Estimated by a model fitted to DFT

compound; method; remark; work of separation W_sep [J m-2]
rhombohedral IrF3(10-11) deposited on tetragonal PtS(101); ML-estimated r2SCAN+rVV10; -; 0.94
cubic YPd3(100) deposited on orthorhombic LaAsTe(001); ML-estimated r2SCAN+rVV10; this method failed a lab check: work of separation; 2.21
ZrSi2-type HfGe2(001) deposited on TaN(10-10) [P-6m2]; ML-estimated r2SCAN+rVV10; -; 1.67
hexagonal TaB2(10-11) deposited on hcp Os(0001); ML-estimated r2SCAN+rVV10; -; 4.13
tetragonal Sn(100) deposited on Td-WTe2(001); ML-estimated r2SCAN+rVV10; -; 0.39
Fd-3m MgCu2(110) on Fm-3m Co2MnAl(110); ML-estimated r2SCAN+rVV10; -; 3.19
TiSi2(010) [Cmcm] deposited on rock-salt TbAs(100); ML-estimated r2SCAN+rVV10; -; 1.85
Pt(111)/YAlO3(001) interface; ML-estimated r2SCAN+rVV10; this method failed a lab check: a work of adhesion's change between two substrates; 1.47
AlB2-type YSi2(10-10) deposited on orthorhombic Ta5B6(111); ML-estimated r2SCAN+rVV10; -; 2.92
hexagonal LaGa2(0001) deposited on rhombohedral RbSmO2(0001); ML-estimated r2SCAN+rVV10; this method failed a lab check: work of separation; 0.66
tetragonal TiAl3(112) deposited on tetragonal Pd4S(110); ML-estimated r2SCAN+rVV10; -; 3.97
hexagonal SrPd5(10-10) deposited on delafossite PtCoO2(01-12); ML-estimated r2SCAN+rVV10; -; 1.95
fcc Ac(111) deposited on trigonal SiTe2(0001); ML-estimated r2SCAN+rVV10; -; 1.95
CuZn(110)/α-cristobalite-structured SiO2(101) interface; ML-estimated r2SCAN+rVV10; this method failed a lab check: a work of adhesion's change between two substrates; 0.29
hexagonal WC(11-20) deposited on γ′-Cu3Al(001); ML-estimated r2SCAN+rVV10; -; 3.43
cubic NbO(100) deposited on δ-NbN(100); ML-estimated r2SCAN+rVV10; -; 4.69
tetragonal MnGa(001) deposited on orthorhombic LaRh(111); ML-estimated r2SCAN+rVV10; -; 2.7
B2 TiTc(110) deposited on cubic KBr(110); ML-estimated r2SCAN+rVV10; this method failed a lab check: work of separation; 0.46
orthorhombic BeSiN2(010) deposited on wurtz-stannite AgCd2GaS4(100); ML-estimated r2SCAN+rVV10; -; 1.23
tetragonal TaAs(001) deposited on α-V3S(110); ML-estimated r2SCAN+rVV10; -; 4.16
P63/mmc Mg(10-11) on P-3m1 Pr2O2Se(01-11); ML-estimated r2SCAN+rVV10; this method failed a lab check: work of separation; 0.86
P-62m Pt2Ge(10-11) on Fm-3m LuN(100); ML-estimated r2SCAN+rVV10; this method failed a lab check: work of separation; 2.32
Cmcm ScGe2(010) on Pm-3n Mo3Ga(100); ML-estimated r2SCAN+rVV10; -; 3.78
Sb(0001)/Ta-terminated tungsten carbide-structured TaN(10−12) interface; ML-estimated r2SCAN+rVV10; this method has passed no lab check, and failed one on pairs that react; 2.43
hexagonal Pd2Ge(11-21) deposited on cubic RuAl(100); ML-estimated r2SCAN+rVV10; -; 4.13
C15 YNi2(111) deposited on orthorhombic BaZnF4(010); ML-estimated r2SCAN+rVV10; this method failed a lab check: work of separation; 0.93
hexagonal LaGa2(0001) deposited on bcc K(111); ML-estimated r2SCAN+rVV10; -; 1.26
hexagonal Tm(10-11) deposited on cubic MgPd(110); ML-estimated r2SCAN+rVV10; -; 2.55
hcp Os(10-11) deposited on rhombohedral TiNb3O6(10-11); ML-estimated r2SCAN+rVV10; this method failed a lab check: work of separation; 2.14
I41/amd BaCu2O2(001) on P-3m1 CaMg2Sb2(0001); ML-estimated r2SCAN+rVV10; -; 1.56
rhombohedral Ni3C(01-12) deposited on tetragonal Mo5Si3(110); ML-estimated r2SCAN+rVV10; -; 4.78
P63/mmc Re(0001) on P4/mmm MnPt(101); ML-estimated r2SCAN+rVV10; -; 4.54